Surrogate-model predictions for real and hypothetical materials (not calculations).

ML-DFT (r2SCAN) run on Ag2HgSnSe4 in #31 finished: r2SCAN high-frequency relative permittivity = 10.9
ML-hybrid DFT (HSE06) run on Al2CCl2 in #9 finished: high-frequency relative permittivity = 3.92
ML-r2SCAN+U and HSE06 run on Ti4Ge7MoF32 in #1 finished: high-frequency relative permittivity = 2.58
ML-hybrid DFT (HSE06) run on Gd3BiTi4O14 in P21 finished: high-frequency relative permittivity = 5.20
ML-DFT (r2SCAN) run on Fe5As5Se3S2 in #8 finished: high-frequency relative permittivity = 22.0
ML-DFT (r2SCAN) run on Er4Ta2O11 in #2 finished: r2SCAN high-frequency relative permittivity = 4.33
ML-DFT (r2SCAN) run on MgGa2Si4C6 in #164 finished: r2SCAN high-frequency relative permittivity = 7.18
ML-HSEsol run on NaMgBS3 in #9 finished: high-frequency relative permittivity = 3.63
ML-r2SCAN and r2SCAN+rVV10 run on Si5Se6S4 in I-4 finished: high-frequency relative permittivity = 4.25
ML-r2SCAN and r2SCAN+rVV10 run on AgInSe2 in #115 finished: high-frequency relative permittivity = 8.7
ML-hybrid DFT (HSE06) run on Ba4MgSi2N6 in #70 finished: high-frequency relative permittivity = 5.09
ML-DFT (r2SCAN) run on Rb3AlF6 in #128 finished: r2SCAN high-frequency relative permittivity = 2.00